All values below are estimates from a machine-learned model of what the named method would give, not calculations or measurements. Some random noise has been added.

Applied to a sulfur–ruthenium defect pair (S(i)–Ru(i)) in wurtzite BeO, surrogate HSE06 gives the Eb (neutral pair from neutral constituents, > 0 is attractive) as 4.6 eV.
With surrogate HSE06, the binding energy of the complex for neutral defects (energy cost of separating the pair) for H_{O}-Zrᵢ in o-HfO₂ (Pca2₁) is 2.3 eV.
We report the surrogate HSE06 binding energy (positive if they attract) (between neutral defects) for the Te-B pair (Te(O)–B(Ti)) in anatase titania as about 2.7 eV.
This section concerns H on O's site next to interstitial Ta in cubic Y2O3 (Ia-3), whose binding energy Eb for neutral pair from neutral constituents (positive if bound) in surrogate HSE06 is 1.5 eV.
As for a defect pair of interstitial S and interstitial N in B3 aluminium arsenide, the binding energy (neutral pair from neutral constituents, positive means attraction) with surrogate HSE06 comes out at about 1.1 eV.
According to surrogate HSE06, the binding energy of the complex for neutral pair from neutral constituents (isolated defects minus complex) for a defect pair of a H-for-O substitution and a Ti-for-In substitution (H_{O}–Ti_{In}) in bixbyite In₂O₃ (Ia3̄) equals about 1.01 eV.
[surrogate HSE06] The E_b (neutral defects, > 0 is attractive) for the Sn_Zr-V_Si associate in zirconium orthosilicate (I41/amd) is 0.30 eV.
The surrogate HSE06 data give the binding energy (separated minus paired, all defects neutral) for P at a site normally held by Se and an extra Hf atom on the monolayer on neighbouring sites in 1L WSe2 as 1.3 eV.
For Y on Ga's site next to interstitial Na in zinc-blende GaP (F-43m), surrogate HSE06 gives the association energy for neutral pair from neutral constituents (> 0 is attractive) as 0.5 eV.
Based on surrogate HSE06, the binding energy (positive if they attract) (between neutral defects) for the complex formed by interstitial nitrogen and interstitial vanadium in cubic BAs is estimated at about 2.09 eV.
Within surrogate HSE06, the E_bind (> 0 is attractive) for neutral pair from neutral constituents for a vacancy of Ti next to interstitial O in anatase TiO2 (I41/amd) comes to 1.9 eV.
Surrogate HSE06 puts the defect-pair binding energy for 1L MoTe2 with Be at a site normally held by Te sitting right next to an added Zn atom on top of the layer (remark: all defects neutral) at 1.4 eV.
Property: E_bind (> 0 is attractive) for neutral pair from neutral constituents; system: Mg_Sn-Sc_i in cassiterite (tin dioxide); surrogate HSE06 value: about 5.46 eV.
Evaluating the association energy (positive if bound) for neutral defects for a vacancy of In next to Ag on Zn's site in InGaZnO4 (P2/m, an ordered alloy) with surrogate HSE06 gives 1.3 eV.
The predicted complex binding energy for neutral defects (> 0 is attractive) for the molybdenum–hydrogen complex (Mo_B–H_N) in hexagonal boron nitride, using surrogate HSE06, is 4.51 eV.
The surrogate HSE06 data give the binding energy (neutral pair from neutral constituents, energy cost of separating the pair) for a complex of a Pd-on-Ga substitution and a P-site vacancy in zinc-blende gallium(III) phosphide (No. 216) as 1.9 eV.
